Neural-network predictions (not simulated directly).

Q: What does ML-r2SCAN+rVV10 give for Mo(110) bonded to Li₂CO₃(001) (zabuyelite type) (remark: this method failed a lab check)?
A: The work of separation is 0.49 J/m².

Q: What does ML-DFT (r2SCAN) give for Zr2In3Re2P3Ru3 [P-62m]?
A: The plasma frequency is 2.70 eV.